Surrogate-model predictions

| crystal | functional | remark | work of separation [J/m^2] |
|---|---|---|---|
| Ru(0001)/Ta-terminated ε-Fe2N-structured Ta$_2$N(0001) stack | surrogate r2SCAN+rVV10 | this method has passed no lab check, and failed one on pairs that react | 6.03 |
| R-3m CuAlO2(01-12) on Pmn21 Cu2ZnSiS4(010) | surrogate r2SCAN+rVV10 | - | 0.66 |
| P42/mnm MgF2(100) on P-3m1 Tm2O2S(01-11) | surrogate r2SCAN+rVV10 | - | 0.77 |
| P4/mbm Nb3Si2(111) on Fm-3m BaF2(111) | surrogate r2SCAN+rVV10 | this method failed a lab check: work of separation | 0.85 |